A fitted model's guesses for materials that may not exist:

We ran ML-r²SCAN on K₂Be₂PbF₈ (space group R3̄m, rhombohedral) and found that its m_e* in the ab plane is 1.4 m_e.
When rock-salt bismuth monoselenide is calculated with ML-r²SCAN, the max. phonon frequency is 145 cm^-1.